Estimates, from a fitted model

# ML-estimated Debye temperature Θ_D [K]
FeP2.7Pd0.3 = 660
LaFe3.8Os0.2P12 = 660
CuGe = 330
CeMg3P4Cu = 380
MgCuY4 = 240
MnTaBa3LaO8 = 360
Ni2TiHf = 250
HoP12Ru4 = 560
Hf5C3 = 370
Pt6Cr6Dy = 320
OsErB2 = 430
ZnCu2Ba2S2O2 = 290
CrSmSb3 = 220
Pt4CuLa = 280
CdP2Pd2 = 240
FeS0.82O1.18 = 490